Estimates, from a fitted model

Short answer: ML-estimated total thermal conductivity of CaHo2O4 (R-3m) is 2.23 W/(m K).

In what follows, the ML-estimated band gap of Ba0.9Sr0.1RuO3 is taken as 0.06 electron-volts.

Reminder to self: ML-estimated melting temperature of As2Tb = 1641 K.

Ca2BeBi4O9 features an ML-estimated highest optical phonon frequency of 121 meV.

Ba2Ni9Al has an ML-estimated Debye temperature of 286 K.

Zn2S3O8: ML-estimated formation enthalpy = -1.61 eV/at.

At ambient conditions the ML-estimated bandgap of Cu6Ge5.97Si0.03O24H12 is 4.09 eV.

The tabulated ML-estimated band gap E_g of Sr4YZn2N5 is 2.5 electron volts.

Chapter 3 focuses on Cs3Bi1.4Sb0.6Br9, with an ML-estimated forbidden gap of 2.64 eV.

The ML-estimated optical dielectric constant of Ba0.9Sr0.1Fe0.89F4 lies near 2.17.

Note that the room-temperature ML-estimated incompressibility of KH3As2O7 is 30.8 gigapascals.

For the model, Ba5V3O12H gets an ML-estimated thermal conductivity κ of 0.0180 W/(cm K).